Estimated by a model fitted to DFT

ZrO2 (zirconium dioxide) (space group P4_2/nmc), In(i) diffusion, tetragonal, singly positive by ML-predicted r2SCAN -> migration barrier 1.39 eV
La2O3 (lanthana) (space group P-3m1), S(i) diffusion, hexagonal, net charge 0 by ML-r2SCAN -> migration barrier 0.86 eV
HfO2 (space group Pca21), Si on Hf's site next to interstitial Ni by ML-predicted HSE06 -> association energy (Si(Hf)^0 + Ni(i)^0 ⇌ (Si(Hf)-Ni(i))^0, energy released on pairing) 1.31 eV
alpha-aluminum oxide (space group R-3c), Ge-for-Al substitution next to a Be-for-Al substitution (GeAl–BeAl) by surrogate HSE06 -> association energy (Be(Al)^0 + Ge(Al)^+ ⇌ (Be(Al)-Ge(Al))^+, energy released on pairing) 0.24 eV
rock-salt magnesia, S-for-O substitution next to a F-for-O substitution (SO–FO) by surrogate HSE06 -> association energy (F(O)^+ + S(O)^0 ⇌ (F(O)-S(O))^+, energy released on pairing) 0.15 eV
Ge (space group Fd-3m), Sb migration by the interstitial mechanism, diamond-cubic, charge +1 by ML-estimated r2SCAN -> migration barrier 0.91 eV
zinc-blende indium(III) phosphide (space group F-43m), Se-for-P substitution next to a Hf-for-In substitution (SeP–HfIn) by ML-HSE06 (remark: shallow levels aren't counted) -> transition level (2+/0) above E_v 1.34 eV
Ag (space group Fm-3m), Mg migration by the vacancy mechanism, fcc, on Ag's site, paired with a vacancy of Ag by ML-predicted r2SCAN -> migration barrier 0.55 eV